About these data: all values are estimated by a machine-learned model of the named method and are neither calculated nor measured. Some random noise has been added.

If you need the interface segregation energy for Zn substituting for Si at the plane of contact between Ni3Ge and silicon(110) (remark: an idealized interface), ML-r²SCAN gives -1.47 eV.
The interface segregation energy (lowest-energy interface site minus semiconductor bulk site) for the As_Si substitutional defect at the silicon(110) face beneath a layer of ruthenium (remark: an idealized interface), according to ML-r²SCAN, is -0.7 eV.
For the complex formed by Br on the O site and Mn in an interstitial position in A-La2O3, the association energy for neutral defects (isolated defects minus complex) expected from ML-HSE is -0.38 eV.
Within the ML-HSE approximation, the incremental binding energy (separate cluster and interstitial minus the combined complex, all neutral) for a single C interstitial bound to a vacancy with two B on neighbouring lattice sites in diamond cubic Si takes the value about 4.2 eV.
Applied to Sn substituting for Si at the molybdenum/silicon(001) interface (remark: an idealized interface), ML-r²SCAN gives the segregation energy (energy change on moving the dopant from inside the semiconductor to its most stable interface site) as about 0.1 eV.
Applied to a dopant-vacancy complex of composition Si3GaV in diamond-cubic Ge (Fd-3m) (remark: all defects neutral), ML-HSE gives the overall binding energy as about 1.0 eV.
Here the pairing energy (isolated defects minus complex) for neutral defects for a substitutional Cu impurity at the Si site neighboring a substitutional Ru impurity at the Ge site in zinc-blende SiGe (F-43m, No. 216, an ordered alloy) is given by ML-HSE as about 0.6 eV.
ML-r²SCAN | an extra Cl atom between lattice sites located at the silicon(111)/dizirconium silicide boundary (remark: an idealized interface) | segregation energy (best interface site versus semiconductor bulk, negative values favour pile-up) | about -3.3 eV
For a system consisting of titanium carbide (110) coated with nickel monoaluminide (110), with S impurities at 2.5e14 cm⁻² at the boundary (remark: this method has passed no lab check, and failed one on pairs that react), the ML-r2SCAN+rVV10 relaxed separation energy per unit area is 2.8 J/m2.
Using ML-HSE, we find that the binding energy of the complex (neutral defects, energy cost of separating the pair) for an O_{Ge}-Cr_{i} pair in zinc blende SiGe (F-43m, chemically ordered alloy) is 2.09 eV.
Here the incremental binding energy (separate cluster and interstitial minus the combined complex, all neutral) for the complex formed when a single Ti interstitial joins a vacancy decorated with three Mg on adjacent substitutional sites in diamond cubic Si (Fd-3m) is given by ML-HSE as 2.1 eV.
For an extra Fe atom between lattice sites at the silicon(111) face beneath a layer of lanthanum monogermanide (remark: an idealized interface), the best-site segregation energy (interface minus semiconductor interior) at the ML-r²SCAN level of theory is -1.8 eV.
Density functional theory with ML-r²SCAN puts the energy of segregation (dopant at the optimal interface site minus dopant in the semiconductor) for an extra Sc atom between lattice sites at an interface site in the nickel (fcc)/silicon(001) stack (remark: an idealized interface) at -3.9 eV.
ML-r2SCAN+rVV10 predicts the relaxed work of separation for the bismuth(0001)/cobalt disilicide (111) interface after the addition of H at 13.1 atoms per nm² (remark: this method has passed no lab check, and failed one on pairs that react) to be about 0.5 J/m2.
If ML-HSE is used for the Sᵢ–In_{Si} center in zincblende Si₀.₅Ge₀.₅ (modeled as an ordered alloy), the resulting complex binding energy (isolated defects minus complex) for neutral defects is about 0.6 eV.
The short answer is that the ML-r²SCAN separation energy per unit area (after relaxation, impurity kept on the side that minimizes the energy) for chromium(110) on yttrium orthosilicate (001) with 9.0e14 atoms/cm² of N trapped beneath the film (remark: not checked against measurements) is about 0.8 J/m2.
If you need the segregation energy (best interface site versus semiconductor bulk, negative values favour pile-up) for substitutional Al on the Si site sitting between the TaCr2 (relaxed from COD 1527318) film and the silicon(111) surface (remark: an idealized interface), ML-r²SCAN gives -1.3 eV.
The interfacial dopant segregation energy that ML-r²SCAN assigns to one Al atom in an interstitial position where vanadium (bcc) meets SiGe(110) (remark: an idealized interface) is about -3.0 eV.
